Estimated by a model fitted to DFT

Crystal & Functional & Remark & Work of separation [J/m²] \\
\hline
RbLaSe2(10-14) [R-3m] on top of ZnTe(110) [F-43m] & surrogate r2SCAN+rVV10 & - & 0.41 \\
Mo(110) on TiC(001) (rock salt structure) & surrogate r2SCAN+rVV10 & this method has passed no lab check, and failed one on pairs that react & 3.9 \\
Hf5Ge3(10-10) [P63/mcm] on top of Zr5Ge3(10-10) [P63/mcm] & surrogate r2SCAN+rVV10 & - & 4.58 \\
V3B2(110) [P4/mbm] on top of BaCu2S2(001) [Pnma] & surrogate r2SCAN+rVV10 & this method failed a lab check: work of separation & 3.93 \\
Pnma MoGe2(001) on C2/m Ni3Sn4(100) & surrogate r2SCAN+rVV10 & - & 2.8 \\
Gd2BiO2(103) [I4/mmm] on top of Ta(110) [Im-3m] & surrogate r2SCAN+rVV10 & - & 2.72 \\
R-3m RbSmS2(10-14) on R-3 MgTiO3(01-12) & surrogate r2SCAN+rVV10 & - & 0.69 \\
Fm-3m ZrN(100) on Im-3m Ta(111) & surrogate r2SCAN+rVV10 & - & 3.25 \\
Ta2Ni(211) [I4/mcm] on top of Co2FeAl(100) [Fm-3m] & surrogate r2SCAN+rVV10 & - & 5.55 \\
scheelite-type PbWO4(101) covered by La(111) & surrogate r2SCAN+rVV10 & this method failed a lab check: a work of adhesion's change between two substrates & 1.64 \\
LiTa3O8(110) [C2/c] on top of Ba2ZrS4(001) [I4/mmm] & surrogate r2SCAN+rVV10 & - & 0.48 \\
AuSn4(001) [Ccce] on top of InF3(01-12) [R-3c] & surrogate r2SCAN+rVV10 & this method failed a lab check: work of separation & 0.65 \\